Surrogate-model predictions

LaMg(100)/TaB2(10-11) by surrogate r2SCAN+rVV10 -> work of separation W_sep 2.53 J m-2
PtGe(001)/Zr(0001) by surrogate r2SCAN+rVV10 -> work of separation W_sep 3.77 J m-2
Cu(100)/BaCu2S2(100) by surrogate r2SCAN+rVV10 (remark: this method failed a lab check: work of separation) -> work of separation W_sep 2.18 J m-2
PtGe2(110)/LaGa2(10-11) by surrogate r2SCAN+rVV10 -> work of separation W_sep 1.76 J m-2